We used a machine-learned model to estimate what the named method would give for every value below; these are not calculations or measurements. Some random noise has been added.

The value we adopt for the ML-HSE06 neutral-pair binding energy (positive when the pair is more stable than its separate neutral parts) of an extra Nb atom between lattice sites paired with S substituting for Te at nearest-neighbour distance in zinc-blende CdTe is 0.8 eV.
With the ML-r2SCAN functional, the segregation energy for an interstitial Li atom at the Si(001) face beneath a layer of PtGe2 (remark: an idealized interface) works out to -0.6 eV.
With ML-r2SCAN, the relaxed separation work for Pd(111) on anti-CdI2-type Ta2C(01-12) with a sheet density of 8.8e14 N atoms per cm² where the two meet (remark: not checked against measurements) is 1.13 J/m2.
This section concerns a single B atom replacing Ge immediately neighbouring Zn at an interstitial site in Ge, whose pair binding energy (neutral charge states, negative if unbound) in ML-HSE06 is 1.2 eV.
Entry for the Zn (hcp)/SiGe(110) interface with an interstitial Zn atom (remark: an idealized interface): ML-r2SCAN interfacial segregation energy (energy at the preferred interface site, taking the semiconductor interior as zero) = about -2.07 eV.
We report the ML-HSE06 pair stabilization energy (energy saved by combining two neutral defects into a neutral complex) for a single Ti interstitial immediately neighbouring one Cl atom in an interstitial position in diamond as 6.3 eV.
Using ML-r2SCAN, we find that the energy of segregation (dopant at the optimal interface site minus dopant in the semiconductor) for the B_i defect located at the Ge(111)/La5Si3 boundary (remark: an idealized interface) is about -4.2 eV.
We report the ML-HSE06 pair binding strength (energy by which the neutral pair lies below its separate neutral constituents) for Na occupying one Ca site and the H interstitial on neighbouring sites in CaF2 (Fm-3m) as about 7.32 eV.
The table lists the ML-r2SCAN relaxed film-substrate work of separation for the interface between Tl(0001) and lithium metasilicate-type Li2SiO3(100) containing 4.0e14 N atoms per square centimetre (remark: not checked against measurements) as 0.3 J/m².
In the ML-r2SCAN+rVV10 description of the Sn(100)-on-SnO2(101) (rutile structure) interface carrying Cl at an areal density of 11.0 nm^-2 (remark: this method failed a lab check: a work of adhesion's change between two substrates), the relaxed work of adhesion is 0.91 J/m2.
Our ML-r2SCAN+rVV10 estimate of the work of separation (relaxed separated slabs minus the joined interface, per unit area, with the impurity on its preferred side) for the Sb(0001)/V-ended cubic perovskite-type SrVO3(001) interface with an amount of P equivalent to 2.00 ML (remark: this method has passed no lab check, and failed one on pairs that react) is 0.3 J/m2.
The value we adopt for the ML-HSE06 binding energy (cost of moving the two defects far apart, all species neutral) of the first-neighbour pair formed by one vanadium atom in an interstitial position and Hf substituting for Ga in zinc-blende GaAs is 1.06 eV.
This section concerns the NiAl(110)/Ni2Si(210) (Co2Si structure) boundary decorated with Mn at an areal density of 8.9 nm^-2 (remark: this method has passed no lab check, and failed one on pairs that react), whose work of adhesion (energy per area to part the interface into relaxed surfaces, leaving the impurity where the energy is lower) in ML-r2SCAN+rVV10 is about 3.50 J/m².
Estimated dopant segregation energy for one As atom in place of a host Ge atom at the boundary between Ge(001) and a film of VRh (remark: an idealized interface) (ML-r2SCAN): about -0.9 eV.
Based on ML-HSE06, the defect-defect binding energy for the first-neighbour pair formed by an interstitial Na atom and the La-on-Mg substitution in rock-salt MgO (remark: all defects neutral) is estimated at about 0.8 eV.
The ML-HSE06 number for the pair binding energy (neutral charge states, negative if unbound) of a pair of adjacent defects in CaF2 comprising the Na-on-Ca substitution and the Al_i defect is 8.6 eV.
The ML-HSE06 value of the defect-defect binding energy for the Mg_Ge substitutional defect and interstitial Sc on neighbouring sites in SiGe, ordered as zinc blende (the real alloy is random) (remark: all defects neutral) is about 2.5 eV.
